Properties predicted by machine learning for known or invented materials.

Calculations on crystalline TaYC2 on amorphous ZrO2 with 2 O/nm² between them with ML-r2SCAN meta-GGA (remark: a learned potential made the glass; this method failed a lab check) yield an effective work function of the metal on the dielectric of 3.53 eV.
Calculations on largely disordered SrW on amorphous ZrO2 with 4.5 O/nm² between them with ML-r2SCAN meta-GGA (remark: a learned potential made the glass; this method failed a lab check) yield an effective work function of the metal on the dielectric of 3.42 eV.
Calculations on a Hf3Pb gate on a-HfSiO4 with ML-r2SCAN meta-GGA (remark: a learned potential made the glass; this method failed a lab check) yield an effective work function of the metal on the dielectric of 4.02 eV.
With ML-r2SCAN meta-GGA, we obtain for a crystalline Ti3Mo gate on a-ZrO2, interfacial oxygen 7 nm⁻² (remark: a learned potential made the glass; this method failed a lab check) an effective work function of the metal on the dielectric of 3.61 eV.